| crystal | space group | method | Fermi-surface rms average of v_F [×10⁵ m/s] |
|---|---|---|---|
| Al₂Ni₉Ba | P4/mmm | ML-DFT-r2SCAN | 2.6 |
| RhPdCu2 | P4/mmm | ML-DFT-r2SCAN | 4.3 |
| Ir₄FeCa₂P₃ | P4̄m2 | ML-DFT-r2SCAN | 2.9 |
| La6NiRhCo2 | R3 | ML-DFT-r2SCAN | 2.9 |
| NiSi3Al6 | Pnnm | ML-DFT-r2SCAN | 6.8 |
| Pd₁₀MgLa | Pmmm | ML-DFT-r2SCAN | 3.5 |
| Hf7Pa21Se9S3 | P2/c | ML-DFT-r2SCAN | 1.7 |
| Pt₅As | C2/m | ML-DFT-r2SCAN | 3.6 |
| In₂Y₄S | C2/m | ML-DFT-r2SCAN | 3.3 |
| Al₄Pd₃Mn₂ | C2/m | ML-DFT-r2SCAN | 5.1 |
| Al₁₃Ba₇ | P3̄m1 | ML-DFT-r2SCAN | 4.0 |
| Al₂Rh₃Nb₃ | Immm | ML-DFT-r2SCAN | 4.4 |
| MnPt₅Si | R3̄ | ML-DFT-r2SCAN | 4.3 |
| BiAu₂Y₂ | P4/mbm | ML-DFT-r2SCAN | 6.5 |
| RhMgBa₂ | R3m | ML-DFT-r2SCAN | 3.7 |
| Sc2Ru3 | Fdd2 | ML-DFT-r2SCAN | 2.3 |
| Y3PdSn2 | P4/mmm | ML-DFT-r2SCAN | 5.2 |
| La3ZnN | Cmmm | ML-DFT-r2SCAN | 3.1 |
| Ba₂Sb | I4/mmm | ML-DFT-r2SCAN | 3.5 |
| ZnMg₂ | I4/mmm | ML-DFT-r2SCAN | 12 |
| BaGa3Co | P63/mmc | ML-DFT-r2SCAN | 3.2 |
| Nb₄CSb₂ | Pbam | ML-DFT-r2SCAN | 3.5 |
| MgSi₂Pt | P4/mmm | ML-DFT-r2SCAN | 9 |
| In₅GaCu₄ | P4/mmm | ML-DFT-r2SCAN | 12 |